Estimated by a model fitted to DFT

We ran estimated HSE06 on the (F_O–Fe_i) defect complex in cubic Y2O3 [Ia-3] and found that its pair binding energy for F_O^0 + Fe_i^0 -> (F_O–Fe_i)^0 (energy released on pairing) is 0.44 eV.
We ran ML-predicted r2SCAN on Cu migration by the interstitial mechanism in ZnTe [F-43m] (zinc-blende, charge 0) and found that its migration barrier is 0.29 eV.
When the (Lu_Si–V_Si) defect complex in α-quartz SiO2 [P3_221] is calculated with estimated HSE06, the pair binding energy for Lu_Si^0 + V_Si^0 -> (Lu_Si–V_Si)^0 (energy released on pairing) is 3.47 eV.
We ran ML-predicted HSE06 on the (Li_Ga–Te_N) defect complex in wurtzite GaN [P6_3mc] and found that its pair binding energy for Li_Ga^0 + Te_N^1+ -> (Li_Ga–Te_N)^1+ (energy released on pairing) is 3.02 eV.